Surrogate-model predictions

Pb (111)/MoSi2 (110) (molybdenum disilicide type); ML-estimated r2SCAN+rVV10 (remark: this method has passed no lab check, and failed one on pairs that react); work of separation 1.45 J/m^2
cubic TaN (100)/ZrSi2 (021); ML-estimated r2SCAN+rVV10; work of separation 2.13 J/m^2
Co(0001) on NaTaO3(010) (orthorhombic perovskite structure); ML-estimated r2SCAN+rVV10 (remark: this method failed a lab check: a work of adhesion's change between two substrates); work of separation 0.55 J/m^2
TaIr3 (110)/tetragonal YSi2 (001); ML-estimated r2SCAN+rVV10; work of separation 5.4 J/m^2